Properties predicted by machine learning for known or invented materials (not calculations)

At the ML-r2SCAN shifted to the HSE06 gap level, Sr4H6O (P42/nmc) shows a direct absorption coefficient at 589 nm of 0.0 per μm. At the ML-r2SCAN+rVV10 shifted to the HSE06 gap level, C8H26O4Pt2 (P-1) shows a limiting efficiency of a 0.5-micrometre-thick solar cell based on the direct absorption spectrum of 0.0 %.